Estimates for ideal, clean interfaces

Calculations on body-centered cubic Na (110) on an orthorhombic Pb3O4 (110) substrate with estimated r2SCAN+rVV10 (remark: this method failed a lab check: work of separation) yield an interfacial work of separation of 1.21 J/m^2.

With estimated r2SCAN+rVV10, we obtain for cubic RuSe2 (100) on a tetragonal AgIn5Se8 (001) substrate an interfacial work of separation of 0.76 J/m^2.

With estimated r2SCAN+rVV10, we obtain for cubic Cu3Au (100) on an orthorhombic PdSi (101) substrate an interfacial work of separation of 2.9 J/m^2.

Calculations on tetragonal NbAs (001) on an orthorhombic Ca2SiO4 (100) substrate with estimated r2SCAN+rVV10 (remark: this method failed a lab check: work of separation) yield an interfacial work of separation of 1.54 J/m^2.

Calculations on P4/nmm Ta2Se(001) on F-43m BAs(100) with estimated r2SCAN+rVV10 (remark: this method failed a lab check: work of separation) yield an interfacial work of separation of 0.28 J/m^2.

With estimated r2SCAN+rVV10, we obtain for tetragonal Cu2S (101) on a matlockite-type CaHBr (001) substrate an interfacial work of separation of 0.25 J/m^2.

Calculations on marcasite-type NiSb2 (010) on an orthorhombic YGe (010) substrate with estimated r2SCAN+rVV10 yield an interfacial work of separation of 1.79 J/m^2.

Calculations on P21/m TiS3(10-1) on Cc BiScO3(010) with estimated r2SCAN+rVV10 yield an interfacial work of separation of 0.59 J/m^2.